Formula	Symmetry	System	Theory	Remark	Result
amorphous silicon aluminum boron oxynitride (Si0.61Al0.28B0.11O1.058N0.498)	-	-	ML-r2SCAN	a learned potential made the glass	static dielectric constant 6.22
MgZr3TePd3Se9	No. 2	-	ML-r2SCAN+rVV10	without LO-TO splitting	highest zone-center phonon 272 cm-1
AuGaP	No. 5	at 300 K	ML-r2SCAN	-	isotopically pure lattice thermal conductivity 8.0 W/(m K)
Ti (0001) on a tetragonal zirconia-type ZrO2 (101) substrate	-	-	ML-r2SCAN+rVV10 with HSE06 band edges	-	electron barrier 1.14 eV